ML estimates for possibly hypothetical materials (not simulated directly)

Compound & Space group & Case & Method & Remark & Result \\
\hline
junction between In0.5Al0.375Ga0.125As and In0.25Al0.75As0.4375Sb0.5625 grown on InAs(110) & - & - & ML-HSE06+SOC & this method failed a lab check & electron barrier from the first layer into the second 0.9 eV \\
single-layer GeS in contact with Cu(111) & - & - & ML-r2SCAN+rVV10 & - & unrelaxed work of separation 1.1 J/m² \\
ZnGeN2 & Pna21 & C_N & ML-r2SCAN with HSE06 band edges & further charges may be stable & transition level above valence band (0/-1) 1.5 eV \\
RaBa(O2)2 & Cmmm & Ba and Ra on each other's sites, charge: 0 & ML-r2SCAN meta-GGA & - & energy to exchange two nearby atoms 0.1 eV \\
amorphous Ba42S42Te16 & - & - & ML-r2SCAN+rVV10 & a learned potential made the glass & density 4.8 g/cm³ \\
PtPd2Cr2 & Immm & - & ML-r2SCAN meta-GGA & - & plasma frequency 3.2 eV \\
junction between β-AlGaO3 and β-AlInxGa1−xO3 (x = 0.25) grown on β-AlIn0.25Ga0.75O3(001) & - & - & an ML model of a dielectric-dependent hybrid+SOC & this method failed a lab check & electron barrier from the first layer into the second -0.4 eV \\
Rh2Bi6MgLa3 & Cm & - & ML-r2SCAN meta-GGA & - & predicted band gap 0.0 eV \\
Ni2IrRh2 & R-3m & - & ML-r2SCAN meta-GGA & - & shear modulus 134 GPa \\
NaSbTe2 & R-3m & neutral Na vacancy, Na-rich & ML-r2SCAN+rVV10 & - & formation energy 2.2 eV \\
Al2InAg4 & P3m1 & - & ML-r2SCAN meta-GGA & - & plasma frequency 6.6 eV \\
RhCr2BO6 & Pna21 & - & ML-HSE06 hybrid DFT & - & predicted band gap 3.5 eV \\
Y2O4 & C2/m & F_O & ML-HSE06 hybrid DFT & further charges may be stable & transition level above valence band (+1/0) 1.8 eV \\
ScMo/a-SiO2 gate stack & - & - & ML-r2SCAN meta-GGA & a learned potential made the glass; this method failed a lab check & effective work function 3.3 eV \\
Hf2MnCaSe6 & P-3m1 & - & ML-r2SCAN+rVV10 & without LO-TO splitting & highest zone-center phonon 252 cm⁻¹ \\
junction between InxGa1−xAs (x = 0.25) and InxAl1−xAs (x = 0.25) grown on GaAs(110) & - & - & ML-HSE06+SOC & this method failed a lab check & electron barrier from the first layer into the second 0.3 eV \\
amorphous Ta2O5–HfO2–Al2O3 (62.7 mol% Ta2O5, 30.5 mol% HfO2, 6.8 mol% Al2O3) & - & - & ML-r2SCAN+rVV10 & a learned potential made the glass & formation energy -3.2 eV/atom \\
Pd4B3 & C2/c & (100)-oriented surface & an ML model of the study of adsorption in HSE06 (starting from r2SCAN's structures) & - & adsorption energy of CO by HSE06 -0.8 eV \\
TcCs2ClF5 & I4mm & - & ML-r2SCAN meta-GGA & - & hole mass 30 m_e \\
single-layer GeS in contact with Os(10-10) & - & - & ML-r2SCAN+rVV10 & - & unrelaxed work of separation 3.5 J/m² \\
Hg2VO3 & C2/m & - & ML-HSE06 hybrid DFT & - & electronic permittivity 7.1 \\
amorphous Al2O3–HfO2–TiO2–SrO (24.2 mol% Al2O3, 36 mol% HfO2, 26.1 mol% TiO2, 13.7 mol% SrO) & - & - & ML-r2SCAN meta-GGA & a learned potential made the glass & static dielectric constant 15 \\
Mg2TaTi3 & P42/mmc & (201)-oriented surface & ML-r2SCAN meta-GGA & - & work function 3.8 eV \\
Np2TlRb3Po6 & C2/m & - & ML-r2SCAN+rVV10 & - & plasma frequency 0.9 eV \\
RuTaSrAs2 & I-4m2 & - & ML-r2SCAN meta-GGA & - & shear modulus 24 GPa \\
HfNaCsTe3 & C2/c & - & ML-r2SCAN and r2SCAN+rVV10 & - & static dielectric constant 11 \\
BaTc/a-HfO2 gate stack, with 2 O/nm² at the interface & - & - & ML-r2SCAN meta-GGA & a learned potential made the glass & unrelaxed work of separation 2.5 J/m² \\
amorphous Si71Al29 oxynitride with 64% N & - & - & ML-r2SCAN+rVV10 & a learned potential made the glass & formation energy -1.8 eV/atom \\
ZrTaNbCrSi & Pbam & - & ML-r2SCAN meta-GGA & - & shear modulus 85 GPa \\
Sc5Sn3/CdS(0001) Schottky junction & - & - & ML-r2SCAN with HSE06 band edges & this method failed a lab check & electron barrier -0.4 eV \\
Ru4NiZr5 & P4/mmm & - & ML-r2SCAN meta-GGA & - & plasma frequency 3.6 eV \\
amorphous Ga22As13Te65 (at.%) & - & - & an ML model of a learned potential & - & density 5.3 g/cm³ \\